# ML estimates

1. trigonal Pt$_3$Zn$_2$Pd in P$\bar{3}$m1: ML-r2SCAN ε$_1$ at 633 nm -9.6
2. monoclinic SiNiPt in C2/m: ML-r2SCAN ε$_1$ at 633 nm -1.6
3. IrTi4In5 in P4/mmm: ML-r2SCAN ε$_1$ at 633 nm 3.1
4. hexagonal Sc$_{17}$TaB$_3$S$_{18}$ in P6/mmm: ML-r2SCAN ε$_1$ at 633 nm 0.0